Estimates for ideal, clean interfaces

ML-estimated r2SCAN+rVV10 run on Fddd TiGe2(010) on Pbcn Rh2S3(100) (remark: this method failed a lab check: work of separation) finished: work of separation per unit area = 1.76 J m⁻²
ML-estimated r2SCAN+rVV10 run on Ce(111) on TiSi2(111) (C49 structure) (remark: this method has passed no lab check, and failed one on pairs that react) finished: interface separation energy = 2.9 J m⁻²
ML-estimated r2SCAN+rVV10 run on Fm-3m Al(111) on R3m Ga3PO7(11-20) (remark: this method failed a lab check: work of separation) finished: work of separation per unit area = 2.44 J m⁻²
ML-estimated r2SCAN+rVV10 run on C2/m Ni₃Sn₄(201̄)/R3̄m KSmS₂(0001) stack (remark: this method failed a lab check: work of separation) finished: work of separation per unit area = 0.48 J m⁻²
ML-estimated r2SCAN+rVV10 run on Rh(111) on TaC(001) (rock salt structure) (remark: this method has passed no lab check, and failed one on pairs that react) finished: interface separation energy = 3.9 J m⁻²
ML-estimated r2SCAN+rVV10 run on P63/mmc InSe(0001) on I41/a NbO2(100) finished: work of separation per unit area = 0.3 J m⁻²
ML-estimated r2SCAN+rVV10 run on P6₃/mmc Er(0001)/Pbcn Mo₂C(101) stack finished: work of separation per unit area = 4.09 J m⁻²
ML-estimated r2SCAN+rVV10 run on Pm-3n Mo3Ga(111) on Im-3m V(110) finished: work of separation per unit area = 4.92 J m⁻²